| formula | symmetry | case | functional | migration barrier [eV] |
|---|---|---|---|---|
| CdSiGeMo3Pt5 | R-3m | interstitial silicon diffusion, path: the easiest | ML-r2SCAN on a learned potential's paths | 1.04 |
| Pd2Ir5Ge | Pbam | iridium vacancy migration, path: the easiest | ML-r2SCAN on a learned potential's paths | 1.96 |
| LiGa4VO8 | C2/m | lithium vacancy migration, ion charge: 2, path: the easiest | ML-r2SCAN+U on a learned potential's paths | 1.31 |
| TmTe | P6_3/mmc | interstitial thulium diffusion, path: the easiest | ML-r2SCAN+rVV10 on a learned potential's paths | 0.98 |
| SrY2Sc4Zn2In3Cu2 | P3m1 | Sc migration by the interstitial mechanism, path: the easiest | ML-r2SCAN on a learned potential's paths | 0.68 |
| Cs3P7 | R3 | cesium vacancy migration, ion charge: 2, path: the easiest | ML-r2SCAN on a learned potential's paths | 0.43 |
| Be3BPON4 | P2_1 | nitrogen vacancy migration, ion charge: 1, path: the easiest | ML-r2SCAN+rVV10 on a learned potential's paths | 3.19 |
| C4H7LiO6 | P2_1/c | lithium vacancy migration, ion charge: 1, path: the easiest | ML-r2SCAN on a learned potential's paths | 0.87 |
| La2FeIr4P3 | P-4m2 | La migration by the vacancy mechanism, path: the easiest | ML-r2SCAN on a learned potential's paths | 3.36 |
| ZnTa2O6 | P321 | tantalum vacancy migration, ion charge: 2, path: the easiest | ML-HSE06 on a learned potential's paths | 2.86 |
| Sr4Nb2O9 | P6_3/m | strontium vacancy migration, ion charge: 2, path: the easiest | ML-r2SCAN on a learned potential's paths | 0.98 |
| Si4IrO6 | R-3c | interstitial silicon diffusion, path: the easiest | ML-r2SCAN on a learned potential's paths | 1.49 |
| Nb5Cu3Si8Sb10 | Cc | antimony vacancy migration, ion charge: 2, path: the easiest | ML-r2SCAN+rVV10 on a learned potential's paths | 1.24 |
| C16H17ClO4 | P-1 | oxygen vacancy migration, ion charge: -2, path: the easiest | ML-r2SCAN on a learned potential's paths | 1.07 |
| Fr2RbSb | F-43m | Rb migration by the interstitial mechanism, charge: 3, path: the easiest | ML-r2SCAN+rVV10 on a learned potential's paths | 0.16 |
| Bi2Se2S | R-3m | Bi migration by the interstitial mechanism, charge: 3, path: the easiest | ML-HSE06 on a learned potential's paths | 1.15 |
| RbTlMo2O8 | P-3m1 | molybdenum vacancy migration, ion charge: 2, path: the easiest | ML-r2SCAN on a learned potential's paths | 1.89 |
| NaTi2SbO6 | R3 | sodium vacancy migration, ion charge: -1, path: the easiest | ML-HSE06 on a learned potential's paths | 1.28 |
| SrLaSi2Sn2Au2F2 | P3m1 | strontium vacancy migration, path: the easiest | ML-r2SCAN on a learned potential's paths | 2.22 |
| Bi2S3 | R-3m | S migration by the vacancy mechanism, charge: -2, path: the easiest | ML-HSE06 on a learned potential's paths | 0.99 |
| TiO(NO3)2 | Fdd2 | titanium vacancy migration, ion charge: 3, path: the easiest | ML-HSE06 on a learned potential's paths | 1.94 |
| Li5AlSi2O8 | Pc | interstitial lithium diffusion, ion charge: 2, path: the easiest | ML-HSE06 on a learned potential's paths | 0.51 |
| LiTlHgF6 | P-31c | interstitial fluorine diffusion, ion charge: 2, path: the easiest | ML-r2SCAN on a learned potential's paths | 0.45 |
| Cs2MnVO4 | Fddd | Cs migration by the vacancy mechanism, charge: 1, path: the easiest | ML-HSE06 on a learned potential's paths | 0.56 |